| Compound | Symmetry | System | Theory | Result |
|---|---|---|---|---|
| P | Cmce | dilute solid solution of aluminum | ML-r2SCAN+rVV10 | solution energy E_sol (elemental solute reference) 0.40 eV |
| Nb12SnGe3(0001) surface | P3 | - | ML-BEEF-vdW, on RPBE's structures | BEEF-vdW-computed energy of adsorption for CO -2.53 eV |
| SnTlS2 | Cccm | - | ML-r²SCAN | average linear thermal expansivity at T = 300 K 23.2 ppm/°C |
| Li2HgHfF8 | I-4 | - | ML-r²SCAN | effective mass of holes 13.6 mₑ |